According to ML-r²SCAN with HSE06 band edges, a Si_P center in InGaP₂ in No. 160 (remark: further charges may be stable) has a (+/0) charge transition level above the VBM of 0.0 eV.

According to ML-r²SCAN with HSE06 band edges, a Cr_Zn center in Zn₃MgO₄ in No. 31 (remark: further charges may be stable) has a (+/0) charge transition level above the VBM of 2.8 eV.

According to ML-r²SCAN with HSE06 band edges, As on Se's site in AsSe in P21/c (remark: further charges may be stable) has a (+/0) charge transition level above the VBM of 0.4 eV.

At the ML-HSE06 level, a Vac_Mg center in Sb₂Mg₄O₉ in No. 165 (remark: further charges may be stable) shows a (+/0) charge transition level above the VBM of 1.0 eV.

According to ML-r²SCAN with HSE06 band edges, a Rh_Au center in AuRhO₂ in No. 166 (remark: further charges may be stable) has a (+/0) charge transition level above the VBM of 0.4 eV.

At the ML-r²SCAN with HSE06 band edges level, La on Ca's site in Ca6GaN5 in P63/mcm (remark: further charges may be stable) shows a (+/0) charge transition level above the VBM of 1.6 eV.

At the ML-r²SCAN with HSE06 band edges level, C on N's site in MgSiN2 in Pna21 (remark: further charges may be stable) shows a (+/0) charge transition level above the VBM of 0.9 eV.

According to ML-r²SCAN+rVV10 with HSE06 band edges, a Mn_Hg center in HgZn₂Se₃ in No. 9 (remark: further charges may be stable) has a (+/0) charge transition level above the VBM of 0.0 eV.

According to ML-r²SCAN with HSE06 band edges, a Cu_Be center in SrBeZn₂Te₄ in No. 161 (remark: further charges may be stable) has a (+/0) charge transition level above the VBM of 0.0 eV.

According to ML-r²SCAN with HSE06 band edges, a Vac_S center in Ba₂ZnAs₂S₆ in No. 4 (remark: further charges may be stable) has a (+/0) charge transition level above the VBM of 1.0 eV.

At the ML-r²SCAN with HSE06 band edges level, a Hᵢ center in Ba₂Bi₂O₇ in No. 74 (remark: further charges may be stable) shows a (+/0) charge transition level above the VBM of 1.4 eV.

According to ML-DD-RSH-CAM, an Al_Be center in KBeP in No. 129 (remark: further charges may be stable) has a (+/0) charge transition level above the VBM of 2.2 eV.

At the ML-r²SCAN with HSE06 band edges level, a Ge_Al center in GaAlN₂ in No. 156 (remark: further charges may be stable) shows a (+/0) charge transition level above the VBM of 4.1 eV.

According to ML-r²SCAN with HSE06 band edges, a Cl_O center in MgZnO₂ in No. 166 (remark: further charges may be stable) has a (+/0) charge transition level above the VBM of 4.5 eV.

At the ML-DD-RSH-CAM level, a Vac_Se center in Sr₂CuAlO₃Se in No. 129 (remark: further charges may be stable) shows a (+/0) charge transition level above the VBM of 1.3 eV.

At the ML-r²SCAN with HSE06 band edges level, a F_O center in K₃VO₃S in No. 11 (remark: further charges may be stable) shows a (+/0) charge transition level above the VBM of 2.3 eV.